Surrogate-model predictions

ML-r2SCAN+rVV10 predicts that P6222 NbSi2(10-10) on Im-3m Ta(100) has a W_sep of 4.52 J/m2.

ML-r2SCAN+rVV10 predicts that a fcc Au(111)/Td-WTe₂(001) stack has a W_sep of 0.64 J/m2.

ML-r2SCAN+rVV10 gives a cubic ZrRu(110)/stannite Cu₂CdSnTe₄(101) stack (remark: this method failed a lab check: work of separation) a W_sep of 2.42 J/m2.

ML-r2SCAN+rVV10 predicts that a rhombohedral Ti₂O₃(11-20)/bcc Li(110) stack has a W_sep of 1.38 J/m2.